Machine-learning estimates, not calculations

Formula	Symmetry	Case	Method	Result
HfSiO4	I41/amd	Al on Hf's site next to Fe on Si's site	estimated HSE06	pairing energy for neutral defects (isolated defects minus complex) 1.34 eV
zincite (ZnO)	-	Cd atom occupying a Zn lattice site adjacent to a Si atom occupying a Zn lattice site (Cd_{Zn}–Si_{Zn})	surrogate HSE06	pairing energy for (Cd_{Zn}–Si_{Zn})²⁺ from Cd_{Zn}⁰ + Si_{Zn}²⁺ (isolated defects minus complex) 0.16 eV
diamond-cubic Ge	Fd3̄m	Cl interstitial adjacent to the Li interstitial (Clᵢ–Liᵢ)	ML-HSE06	pairing energy for (Clᵢ–Liᵢ)⁺ from Clᵢ⁰ + Liᵢ⁺ (isolated defects minus complex) 0.29 eV
ferroelectric orthorhombic HfO₂	-	F atom occupying an O lattice site adjacent to the Mn interstitial (F_{O}–Mnᵢ)	ML-estimated HSE06	pairing energy for neutral defects (isolated defects minus complex) 1.5 eV